Machine-learning estimates, not calculations

{"formula": "HfSiO4 (hafnium orthosilicate)", "sg": "I41/amd", "case": "Mn_Hf-N_O complex", "xc": "ML-hybrid DFT (HSE06)", "remark": "shallow levels aren't counted", "E(2-/3-) - E_VBM [eV]": 4.75}
{"formula": "C", "sg": "Fd-3m", "case": "Se on C's site next to interstitial Cl", "xc": "estimated hybrid DFT (HSE06)", "remark": "shallow levels aren't counted", "E(0/1-) - E_VBM [eV]": 4.55}
{"formula": "InGaZnO4 (IGZO)", "sg": "P2/m", "case": "B_In-Cd_Ga complex, ordered alloy phase", "xc": "surrogate hybrid DFT (HSE06)", "remark": "shallow levels aren't counted", "E(0/1-) - E_VBM [eV]": 0.9}
{"formula": "AlN (aluminum nitride)", "case": "Mn_Al-Si_Al complex", "xc": "ML-predicted hybrid DFT (HSE06)", "remark": "shallow levels aren't counted", "E(3+/2+) - E_VBM [eV]": 0.03}
{"formula": "β-silicon nitride", "case": "In_Si-Sr_Si complex", "xc": "ML-predicted hybrid DFT (HSE06)", "remark": "shallow levels aren't counted", "E(1-/2-) - E_VBM [eV]": 2.17}
{"formula": "zircon-type ZrSiO4", "case": "Be_Zr-N_O complex", "xc": "ML-hybrid DFT (HSE06)", "remark": "shallow levels aren't counted", "E(3+/2+) - E_VBM [eV]": 1.22}
{"formula": "4H-silicon carbide", "case": "Te_C-V_C complex", "xc": "surrogate hybrid DFT (HSE06)", "remark": "shallow levels aren't counted", "E(3+/2+) - E_VBM [eV]": 0.54}
{"formula": "monoclinic gallia", "case": "S_O-N_i complex", "xc": "estimated hybrid DFT (HSE06)", "remark": "shallow levels aren't counted", "E(3+/1+) - E_VBM [eV]": 1.7}
{"formula": "ordered Hf0.5Zr0.5O2", "sg": "Pc", "case": "Be_Zr-Y_Zr complex, ordered alloy phase", "xc": "estimated hybrid DFT (HSE06)", "remark": "shallow levels aren't counted", "E(0/1-) - E_VBM [eV]": 0.99}
{"formula": "GaAs (gallium(III) arsenide)", "case": "O_As-Ta_Ga complex", "xc": "ML-predicted hybrid DFT (HSE06)", "remark": "shallow levels aren't counted", "E(1+/0) - E_VBM [eV]": 0.99}
{"formula": "tetragonal germanium oxide", "case": "In_Ge-H_i complex", "xc": "ML-predicted hybrid DFT (HSE06)", "remark": "shallow levels aren't counted", "E(1+/0) - E_VBM [eV]": 0.04}
{"formula": "rutile (titania)", "case": "S_O-Ta_Ti complex", "xc": "ML-hybrid DFT (HSE06)", "remark": "shallow levels aren't counted", "E(5+/3+) - E_VBM [eV]": 1.25}
{"formula": "θ-Al2O3", "sg": "C2/m", "case": "Ca on Al's site next to Ca on Al's site", "xc": "ML-hybrid DFT (HSE06)", "remark": "shallow levels aren't counted", "E(1+/0) - E_VBM [eV]": 0.54}
{"formula": "C-type scandium(III) oxide", "case": "B_Sc-Ni_i complex", "xc": "estimated hybrid DFT (HSE06)", "remark": "shallow levels aren't counted", "E(3+/2+) - E_VBM [eV]": 1.04}
{"formula": "cubic ZnTe", "case": "boron-for-zinc substitution paired with a carbon interstitial", "xc": "ML-predicted hybrid DFT (HSE06)", "remark": "shallow levels aren't counted", "E(1+/0) - E_VBM [eV]": 0.99}
{"formula": "bixbyite indium sesquioxide", "case": "Ba_In-S_O complex", "xc": "surrogate hybrid DFT (HSE06)", "remark": "shallow levels aren't counted", "E(3+/1+) - E_VBM [eV]": 1.4}